Estimates for ideal, clean interfaces

1. Ba₃SnO(110)/TbNiSb(110) junction: estimated r2SCAN+rVV10 (remark: this method failed a lab check: work of separation) work of separation 1.13 J/m²
2. Fe₃Al(111)/AgBr(100) junction: estimated r2SCAN+rVV10 (remark: this method failed a lab check: work of separation) work of separation 1.74 J/m²